Machine-learning estimates, not calculations

compound	space group	system	method	remark	result
diamond cubic Si	Fd-3m	Ag-on-Si substitution adjacent to one Ni atom in an interstitial position	ML-HSE06	shallow levels aren't counted	0/-1 charge-state transition energy above the VBM 0.69 eV
CuAu-I ordered InGaAs2	P-4m2	F substituting for As in the first coordination shell of Y substituting for Ga, an ordered alloy	ML-HSE06	shallow levels aren't counted	transition level for +1/0 relative to the VBM 0.41 eV
diamond-cubic Ge	Fd-3m	1NN complex of the As_Ge substitutional defect with Se occupying one Ge site	surrogate HSE06	shallow levels aren't counted	ε(+2/+1) above the valence band maximum 0.24 eV
hexagonal La2O3	P-3m1	Sr-on-La substitution adjacent to the Mn_i defect	ML-HSE06	shallow levels aren't counted	ε(+3/+2) above the valence band maximum 1.61 eV
rutile SnO2	-	nearest-neighbour configuration of the Be_Sn substitutional defect and Ca at a site normally held by Sn	ML-HSE06	shallow levels aren't counted	ε(+1/0) − E_V 0.41 eV
monoclinic HfO2	P21/c	B on Hf's site next to interstitial Co	ML-predicted HSE06	shallow levels aren't counted	-2/-3 charge-state transition energy above the VBM 5.41 eV
zinc-blende InP	-	Ga_P-N_i pair	ML-predicted HSE06	shallow levels aren't counted	position of the 0/-1 level above the VBM 0.82 eV
zircon (ZrSiO4)	-	Mg_Zr-Sn_Zr pair	ML-HSE06	shallow levels aren't counted	thermodynamic -1/-2 level above the valence band 1.06 eV
cubic BN	-	substitutional Se on the N sublattice paired with an extra, interstitial Cl atom	ML-estimated HSE06	shallow levels aren't counted	ε(+2/+1) above the valence band maximum 2.67 eV
wurtzite GaN	P63mc	In substituting for Ga next to one Re atom in place of a host Ga atom	estimated HSE06	shallow levels aren't counted	thermodynamic +2/+1 level above the valence band 1.61 eV
beta-Ga2O3	-	Mg on Ga's site next to Y on Ga's site	estimated HSE06	shallow levels aren't counted	0/-1 level, VBM-referenced 0.85 eV
rutile (TiO2)	-	nearest-neighbour configuration of Ni substituting for Ti and Fe occupying one Ti site	ML-estimated HSE06	shallow levels aren't counted	location of ε(-3/-4) above the valence band edge 3.21 eV